Source of all values: a machine-learned model estimating the named method's output, not calculations or measurements. Some random noise has been added.

Applied to Ga2O3(11-20) (corundum structure) coated with Ir(001), with 11.7 atoms of O per square nanometre at the boundary (remark: not checked against measurements), ML-r2SCAN gives the impurity-modified work of separation as 0.2 J/m2.
For a film of Nb(110) on A-type sesquioxide-type La2O3(0001) with 1.3e15 Cl atoms per square centimetre at the interface (remark: not checked against measurements), the relaxed work of adhesion at the ML-r2SCAN level of theory is 0.59 J/m².
What does ML-r2SCAN+rVV10 give for the relaxed work of separation (impurity left on the energetically preferred surface) of a film of Ag(001) on polar orthorhombic hafnia-type HfO2(210) with 7.0 atoms/nm² of Cl at the interface (remark: this method failed a lab check: a work of adhesion's change between two substrates)? about 0.8 J/m2.
The predicted relaxed separation work (lower of the values for leaving the impurity on the film or on the substrate) for the TiN(001)/SiO2(001) (α-cristobalite structure) interface with Zr at a dose of 1.0e15 cm^-2 (remark: this method failed a lab check: a work of adhesion's change between two substrates), using ML-r2SCAN+rVV10, is 2.9 J/m².
The entry for the interface between Cu(111) and MnP-type NiGe(210) containing Mn at a dose of 1.1e15 cm^-2 (remark: this method has passed no lab check, and failed one on pairs that react) records the ML-r2SCAN+rVV10 work of separation (relaxed, with the impurity staying on whichever surface gives the lower energy) as 3.4 J/m².
The ML-r2SCAN+rVV10 data give the relaxed separation work (lower of the values for leaving the impurity on the film or on the substrate) for a layer of Ir(111) on a substrate of Sr2TiO4(001) (K2NiF4 structure) with an amount of F equivalent to 0.54 ML sandwiched between them (remark: this method failed a lab check: a work of adhesion's change between two substrates) as 1.61 J/m2.
We report the ML-r2SCAN interfacial work of separation (both surfaces relaxed, impurity retained by the one that binds it more strongly) for TiN(001) deposited over 12.8 atoms/nm² of P on Al-ended V2AlC(0001) (211 MAX structure) (remark: not checked against measurements) as 1.1 J/m2.
